Estimates, from a fitted model

ML-estimated lattice part of the thermal conductivity [W/(m K)]
Ga$_{4}$Bi$_{3}$Te 5.2
BaAg$_{2}$Pd$_{2}$ 1.82
Nb0.8MnO0.1Sb0.9 4.30
Ta0.172Nb0.688CoSb 3.25
Cu$_{0.9}$InZn$_{0.1}$Se$_{2}$ 3.15
CoBiNi 3.20
GdOsTe 3.48
GdAlNi (P-62m) 4.67